Estimates, from a fitted model

Columns: ML-estimated volume modulus [GPa]; ML-estimated linear thermal expansion coefficient [10⁻⁶/K]
SbMo6Se8: 63 12.8
NdRuP2H7NO8 (space group P2/c): 38.6 17.5
Mg0.997Ho1.998Cr0.002Co0.003O4: 144 9.3
Rb2Sn7: 25.6 22.3
P2S9Co4 (space group P-3c1): 48.0 13.1
SrTbO: 56 15.4
barium platinate (BaPtO3): 90 11.1
In2Ga4O9: 182 6.6
Fe0.5Mg1.5SiO4: 136 7.9
Co3CaGe4O12: 188 9.6
SrAl2Ge2O8: 79 5.3
MnMgAs: 60 18.9
Sc2Si2PbO8: 125 5.9
Ga2BaTe4: 24.1 16.8
MnH5PGeO7 (space group P-1): 49.4 14.2
ZrSe3O8: 31.1 19.4
AsCoTa: 198 10.0
Fe3BaAgSb4: 64 16.2
selenium hexafluoride (SeF6): 6.9 35.3
Cd2.4Zn0.6As2: 57 13.9
MgHfN2: 193 8.0
MgLa2GeO6: 157 9.7
MnPAu: 101 14.1
Sr2Fe0.54Co0.46Te0.89O6: 144 10.6
Ni0.7Ga2.3O4: 202 8.0
Rb2Si8O17: 84 8.8
NiS0.25Mo0.75O4: 93 10.0
Al0.02Fe0.98F3 (space group R-3c): 18.3 23.8
cadmium metaborate (CdB2O4): 159 6.2
ZnI2C4N4: 12.3 21.0
Pt3Au4: 215 10.9
Nd0.81Ho0.19: 34.4 12.7